PtSbSnTcTm (F-43m) by ML-r2SCAN (remark: without LO-TO splitting) => highest optical phonon frequency at Γ 193 1/cm
MgPdO3 (magnesium palladium oxide) (R-3) by ML-r2SCAN (remark: without LO-TO splitting) => highest optical phonon frequency at Γ 637 1/cm
KMnF4·H2O (C2/c) by ML-r²SCAN+U (remark: without LO-TO splitting) => highest optical phonon frequency at Γ 3720 1/cm
Ca3HgO4 (calcium mercury oxide) (R-3) by ML-r2SCAN (remark: without LO-TO splitting) => highest optical phonon frequency at Γ 495 1/cm
Pb2TaVO6 (lead tantalum vanadium oxide) (I4/m) by ML-r²SCAN+U (remark: without LO-TO splitting) => highest optical phonon frequency at Γ 796 1/cm
C4H14F2Ba2O10P2U2 (P-1) by ML-r²SCAN+rVV10 (remark: without LO-TO splitting) => highest optical phonon frequency at Γ 3377 1/cm
Au3Eu2F24Fr4K2La (P1) by ML-r2SCAN (remark: without LO-TO splitting) => highest optical phonon frequency at Γ 569 1/cm
AsCu2Ge2P3 (C2) by ML-r2SCAN (remark: without LO-TO splitting) => highest optical phonon frequency at Γ 366 1/cm